# Surrogate-model predictions for known or invented materials

Si–B–C–N glass (19 at.% Si, 28 at.% B, 30 at.% C and 23 at.% N, 2.765 g/cm3) / ML-r2SCAN+rVV10 (remark: a learned potential made the glass) / formation energy: -0.2 eV/atom
Os₂TiGe (space group #225) / ML-r2SCAN / predicted band gap: 0.1 eV
Ba(H₂SO₄)₂(HSO₄)₂ (space group #2) / ML-r2SCAN+rVV10 (remark: without LO-TO splitting) / top optical phonon: 3369 cm-1
Ca₃BiI₃ (space group #194) / ML-r2SCAN+rVV10 / hole mass: 0.7 m_e
film of TiN (001) on SiC (110) (zinc blende type) / ML-r2SCAN+rVV10 (remark: this method failed a lab check) / work of separation: 1.8 J/m²
RbSmSiS4 (space group P212121) / ML-r2SCAN+rVV10 (remark: without LO-TO splitting) / top optical phonon: 572 cm-1
Ir(001) on SrF2(111) (fluorite structure) / ML-r2SCAN+rVV10 with HSE06 band edges / electron barrier: 4.3 eV
Rb3Li3Th3Zr2S13 (space group Pnma) / ML-r2SCAN+rVV10 / energy of formation: -1.9 eV/atom
Fm-3m VN(100) on Pnma MoO3(100) / ML-r2SCAN+rVV10 (remark: this method failed a lab check) / work of separation: 1.1 J/m²
CeCoAl (space group C2/m), (11-8) surface / an ML model of the study of adsorption in HSE06 (starting from r2SCAN's structures) / adsorption energy of Cl by HSE06: -2.2 eV
Ta₆O (space group #12), (131̄) face / ML-PBEsol / work function: 4.5 eV
silicon lanthanum boron aluminum oxynitride glass (La/(Si+La+B+Al) = 0.32, B/(Si+La+B+Al) = 0.12, Al/(Si+La+B+Al) = 0.03, N/(N+O) = 0.41) / ML-r2SCAN+rVV10 (remark: a learned potential made the glass) / Young's modulus: 96 GPa
1L BiOCl in contact with TaSe₂ / ML-r2SCAN+rVV10 / unrelaxed work of separation: 0.2 J/m²
Be₂AlGaFe₂Rh₂ (space group #225), (110) face / ML-RPBE / surface energy: 1.6 J/m2
In₀.₀₇Al₀.₀₆Si₀.₂₂Se₀.₆₅ glass / ML-r2SCAN with HSE06's shift (remark: a learned potential made the glass; this method failed a lab check) / predicted Tauc gap: 2.2 eV
Hf₉Zr₆Sc₁₀C₅O₁₀ (space group #194), (101̄0) face / ML-r2SCAN / work function: 3.4 eV